Within ML-r2SCAN+rVV10, a-Sn0.48Hf0.4La0.12O1.94 (remark: a learned potential made the glass) is found to have a mass density ρm of 7.61 g/cm^3.

amorphous Ge28Sb15As35Te22 was studied in ML-r2SCAN+rVV10 (remark: a learned potential made the glass), where its mass density ρm equals 5.41 g/cm^3.

a-Zr0.84Ge0.16O2 was studied in ML-r2SCAN+rVV10 (remark: a learned potential made the glass), where its mass density ρm equals 5.34 g/cm^3.

a-Bi0.59Nb0.23Ga0.18O1.73 was studied in ML-r2SCAN+rVV10 (remark: a learned potential made the glass), where its mass density ρm equals 7.12 g/cm^3.

Within ML-r2SCAN+rVV10, a-As25Pb42Se33 (remark: a learned potential made the glass) is found to have a mass density ρm of 6.90 g/cm^3.

a-Ge41S24Si35 was studied in ML-r2SCAN+rVV10 (remark: a learned potential made the glass), where its mass density ρm equals 3.61 g/cm^3.

amorphous Ta50In50 oxide was studied in ML-r2SCAN+rVV10 (remark: a learned potential made the glass), where its mass density ρm equals 7.56 g/cm^3.

Within ML-r2SCAN+rVV10, amorphous Y73Ta20Al7 oxide (remark: a learned potential made the glass) is found to have a mass density ρm of 5.88 g/cm^3.

Within ML-r2SCAN+rVV10, a-ZrHfOxNy (Zr:Hf = 53:47, O:N = 76:24) (remark: a learned potential made the glass) is found to have a mass density ρm of 7.58 g/cm^3.

Within ML-r2SCAN+rVV10, amorphous Zr88Hf12 oxynitride with 8% N (remark: a learned potential made the glass) is found to have a mass density ρm of 6.03 g/cm^3.

a-B9S57Si8Y26 was studied in ML-DFT-r2SCAN (remark: a learned potential made the glass), where its mass density ρm equals 3.79 g/cm^3.

amorphous In47Ag2Te51 was studied in ML-r2SCAN+rVV10 (remark: a learned potential made the glass), where its mass density ρm equals 5.90 g/cm^3.

a-GaHfOxNy (Ga:Hf = 64:36, O:N = 91:9) was studied in ML-r2SCAN+rVV10 (remark: a learned potential made the glass), where its mass density ρm equals 6.96 g/cm^3.

a-SiAlZrSrOxNy (Si:Al:Zr:Sr = 42:23:23:12, O:N = 46:54) was studied in ML-r2SCAN+rVV10 (remark: a learned potential made the glass), where its mass density ρm equals 3.83 g/cm^3.

a-In0.51Ga0.28W0.21O1.815 was studied in ML-r2SCAN+rVV10 (remark: a learned potential made the glass), where its mass density ρm equals 6.48 g/cm^3.

amorphous Sn67B31Sb2 oxide was studied in ML-r2SCAN+rVV10 (remark: a learned potential made the glass), where its mass density ρm equals 5.51 g/cm^3.